Surrogate-model predictions

film of pyrochlore La2Sn2O7(100) on tetragonal Cu2HgGeS4(001); estimated r2SCAN+rVV10; work of separation per unit area: 1.53 J m⁻²
film of delafossite PtCoO2(0001) on rhombohedral Bi(0001); estimated r2SCAN+rVV10; work of separation per unit area: 2.48 J m⁻²
Na(110) on a molybdite-structured MoO3(100) substrate; estimated r2SCAN+rVV10 (remark: this method failed a lab check: a work of adhesion's change between two substrates); interface separation energy: 2.26 J m⁻²
film of tetragonal Ga2AsP(112) [zincblende (110)] on cubic GaAs(110); estimated r2SCAN+rVV10; work of separation per unit area: 1.81 J m⁻²
film of orthorhombic Ca2Ge(001) on cubic CdTe(111)B; estimated r2SCAN+rVV10; work of separation per unit area: 1.23 J m⁻²
film of fcc Al(100) on C15 ZrW2(111); estimated r2SCAN+rVV10; work of separation per unit area: 4.74 J m⁻²
In(101) on a X1 oxyorthosilicate-structured La2SiO5(100) substrate; estimated r2SCAN+rVV10 (remark: this method failed a lab check: a work of adhesion's change between two substrates); interface separation energy: 0.73 J m⁻²
P63/mmc Zr(0001) on Im-3m Ir3Ge7(100); estimated r2SCAN+rVV10; work of separation per unit area: 3.62 J m⁻²
film of rosiaite-type PbSb2O6(10-11) on rhombohedral Ba2NF(01-12); estimated r2SCAN+rVV10; work of separation per unit area: 1.06 J m⁻²
film of rhombohedral B13C2(0001) on orthorhombic Ge2ON2(100); estimated r2SCAN+rVV10 (remark: this method failed a lab check: work of separation); work of separation per unit area: 3.6 J m⁻²
Cmcm CrB(111) on P63/mmc Co(10-10); estimated r2SCAN+rVV10; work of separation per unit area: 4.35 J m⁻²
film of ilmenite-type CaSnO3(10-14) on tetragonal BaO2(001); estimated r2SCAN+rVV10; work of separation per unit area: 0.63 J m⁻²
Fd-3m Bi2Ir2O7(111) on P-62m CaAgP(10-10); estimated r2SCAN+rVV10 (remark: this method failed a lab check: work of separation); work of separation per unit area: 2.01 J m⁻²
film of monoclinic Ta6S(100) on SiC(110) [F-43m]; estimated r2SCAN+rVV10 (remark: this method failed a lab check: work of separation); work of separation per unit area: 3.45 J m⁻²
film of CsCl-type YbIn(111) on orthorhombic PtGe(011); estimated r2SCAN+rVV10; work of separation per unit area: 2.18 J m⁻²
P63/mmc Ru(10-11) on P63/mmc Nb2AlC(0001); estimated r2SCAN+rVV10; work of separation per unit area: 5.93 J m⁻²